Crystal	Space group	Functional	Remark	Result
Cd(0001) on CaCO3(10−14) (calcite structure)	-	ML-r2SCAN+rVV10	this method failed a lab check	work of separation (WoS) 0.40 J/m²
Cd₆HgGe₂Te₉Se₈	C2/c	ML-r2SCAN+rVV10	-	shear modulus of elasticity 12.8 GPa